formula & symmetry & case & theory & remark & result \\
\hline
Ac2Ge2O7 & C2/m & Pd_i & an ML model of the study of a defect (r²SCAN, against HSE06's band edges) & further charges may be stable & defect formation energy (DFE) with EF at the center of the band gap, under defect-favoring growth conditions 2.04 eV \\
ZnP2 & P2_1/c & Al_P & an ML model of the study of a defect (r²SCAN, against HSE06's band edges) & further charges may be stable & defect formation energy (DFE) with EF at the center of the band gap, under defect-favoring growth conditions 2.22 eV \\
kappa-Al2O3 & - & Be_Al, optimal growth conditions for forming the defect & ML-r²SCAN with HSE06 band edges & further charges may be stable & midgap formation energy 0.07 eV \\
MnIn2Zr2S6 & C2/m & Li_i, optimal growth conditions for forming the defect & ML-r²SCAN+rVV10 with HSE06 band edges & further charges may be stable & midgap formation energy 0.41 eV \\
La2O3 & P-3m1 & Fe_i & an ML model of the study of a defect (r²SCAN, against HSE06's band edges) & further charges may be stable & defect formation energy (DFE) with EF at the center of the band gap, under defect-favoring growth conditions 2.66 eV \\
In2GeTe3 & Cc & Te_Ge, optimal growth conditions for forming the defect & ML-r²SCAN+rVV10 with HSE06 band edges & further charges may be stable & midgap formation energy 1.05 eV \\
ZnBe2Se3 & Cc & Te_Se & an ML model of the study of a defect (r²SCAN, against HSE06's band edges) & further charges may be stable & defect formation energy (DFE) with EF at the center of the band gap, under defect-favoring growth conditions 0.28 eV \\
YZnAsO & P4/nmm & S_i, optimal growth conditions for forming the defect & ML-r²SCAN with HSE06 band edges & further charges may be stable & midgap formation energy 2.97 eV \\
LaBiO2I2 & P4mm & O vacancy, in the growth that favours it most & ML-r²SCAN with HSE06 band edges & further charges may be stable & midgap formation energy 0.49 eV \\
Sr2Bi2S2Se3 & C2/m & Ir on Bi's site, in the growth that favours it most & ML-r²SCAN with HSE06 band edges & further charges may be stable & midgap formation energy 1.64 eV \\
MgGa2SiN4 & I-42m & Li_Mg, optimal growth conditions for forming the defect & ML-r²SCAN with HSE06 band edges & further charges may be stable & midgap formation energy 1.03 eV \\
Sr3(AlO3)P & P6_3/mmc & P_Al, optimal growth conditions for forming the defect & ML-r²SCAN with HSE06 band edges & further charges may be stable & midgap formation energy 1.79 eV \\
CaAl2O(BO3)2 & R-3c & interstitial H, in the growth that favours it most & ML-r²SCAN with HSE06 band edges & further charges may be stable & midgap formation energy 1.45 eV \\
Zn2SeS & I-42d & P on S's site & an ML model of the study of a defect (r²SCAN, against HSE06's band edges) & further charges may be stable & defect formation energy (DFE) with EF at the center of the band gap, under defect-favoring growth conditions 0.42 eV \\
ScAl3N4 & Cm & Zr_Sc, optimal growth conditions for forming the defect & ML-r²SCAN with HSE06 band edges & further charges may be stable & midgap formation energy 0.17 eV \\
AgHg2AlS4 & I-42m & Ru on Al's site, in the growth that favours it most & ML-r²SCAN with HSE06 band edges & further charges may be stable & midgap formation energy 1.21 eV \\